Task: estimate the ML-DFT (r2SCAN) result for Zr2IrAu (space group Amm2, No. 38).
Answer: unscreened plasma frequency 3.55 eV

Q: What does ML-r2SCAN with hybrid band edges give for amorphous Si0.8Ba0.2O1.8 on InSb (remark: a learned potential made the glass; this method failed a lab check)?
A: The electron injection barrier is 4.14 eV.